Approximate values from a learned model (not calculations).

Crystal  Space group  Functional  Long-wavelength index of refraction
Cs6U2Mo4O21  P-1  ML-r²SCAN shifted to the HSE06 gap  1.8